Estimates, from a fitted model

# ML-estimated melting point T_m [K]; ML-estimated Debye temperature θ_D [K]; ML-estimated linear thermal expansion coefficient [ppm/°C]; ML-estimated energy of formation [eV/atom]
Si$_{10}$S$_7$: 1231 390 9.0 -0.44
Ti$_{26}$Co$_8$Ge$_9$: 1707 440 10.4 -0.54
Rb$_3$MnBr$_5$: 772 140 34.3 -1.8
LaTb$_3$P$_4$O$_{16}$: 1806 480 7.2 -3.4
Rb$_2$AgSe$_6$Au$_3$: 828 130 25.7 -0.45
SmO$_5$: 916 300 20.5 -1.6
Ag$_4$CdI$_6$: 671 99 22.0 -0.42
KBBr$_4$: 472 130 40.4 -1.2
La$_3$Au: 1205 150 12.3 -0.46
NdB: 1708 300 8.7 -0.42
R$\bar{3}$c ScNO$_3$: 1049 430 17.5 -1.8
Cu$_5$Si$_3$: 1065 420 15.9 -0.06
Pmmn MgSiNi2: 1429 440 14.0 -0.46
NaAgH2: 555 230 33.4 -0.03
P6$_3$/mcm Se$_{0.95}$O$_{0.05}$Cl$_{3.1}$: 294 140 35.6 -0.46
SiMnPd: 1324 340 13.2 -0.51